# Learned estimates of DFT results for known or invented materials (not simulated directly)

Task: estimate the ML-HSE06 result for the silver tantalum molybdenum sulfide AgTaMoS4 (space group Pmma).
Answer: estimated VBM–CBM gap 1.03 eV

Q: What does ML-r²SCAN+rVV10 give for V(110) on TiB(210) (FeB structure) (remark: this method failed a lab check)?
A: The W_sep is 4.87 J m-2.

Q: What does ML-r2SCAN give for the sodium arsenide Na5As (space group Pmmn)?
A: The shear modulus is 6.2 GPa.

Q: What does ML-r²SCAN+rVV10 give for non-crystalline germanium-antimony-sulfur (58 at.% Ge, 18 at.% Sb and 24 at.% S) (remark: a learned potential made the glass)?
A: The tensile modulus is 51.5 GPa.

Q: What does ML-HSE06 with spin–orbit coupling give for AlAs0.375Sb0.625/Al0.875Ga0.125As on Al0.5Ga0.5As(001) (remark: this method failed a lab check)?
A: The conduction band discontinuity ΔEc (positive if higher in Al0.875Ga0.125As) is 0.17 eV.

Task: estimate the ML-HSE06 with spin–orbit coupling result for GaAs0.0625Sb0.9375/Hg0.125Zn0.875Se0.1875Te0.8125, coherently strained to (001)-oriented InP (remark: this method failed a lab check).
Answer: valence band discontinuity ΔEv (positive if higher in GaAs0.0625Sb0.9375) 0.76 eV

Task: estimate the ML model of an optimally tuned hybrid with spin-orbit coupling result for the cesium magnesium cadmium sulfide Cs4Mg6CdS9 (space group C2/m).
Answer: estimated VBM–CBM gap 4.80 eV

Q: What does ML-r²SCAN+rVV10 give for the CsCuO (100) [Cmcm]/LiAlGe (110) [F-43m] interface (remark: this method failed a lab check)?
A: The W_sep is 0.78 J m-2.